Rough figures, taken from calculations and perturbed at random.

The approximate DFT-HSE06 E(Si site, 3rd atomic layer of Si) − E(main interface site) for P in place of Ge or Si at the interface of Si0.5Ge0.5 on Si(111) (1.95×10¹⁴ per cm²) (remark: the alloy is an ordered stand-in) is about 0.0 eV.
What does approximate DFT-r2SCAN give for the energy at the Ge site in the sixth atomic layer of Si0.25Ge0.75 relative to the main interface site of nitrogen replacing germanium or silicon at the interface between the Ge layer and the Si0.25Ge0.75(001) substrate (1.59×10¹⁴ atoms/cm²) (remark: another sort of site lies lower; the alloy is an ordered stand-in)? about 0.1 eV.
Question: For Si in place of Ga or In at the interface of In0.5Ga0.5As on InP(001) (1.43×10¹⁴ per cm²) (remark: another sort of site lies lower), what is the site energy when replacing indium in the interior of In0.5Ga0.5As, with the main interface site taken as zero in approximate DFT-r2SCAN? Answer: -0.1 eV.
For reference, the approximate DFT-r2SCAN relative energy E_rel on a lattice site in the 1st atomic plane of Ge (main interface site taken as zero) for As_Ge or As_Si at the Si0.5Ge0.5/Ge(001) heterointerface (1.55×10¹⁴ atoms/cm²) (remark: the alloy is an ordered stand-in) is 0.1 eV.
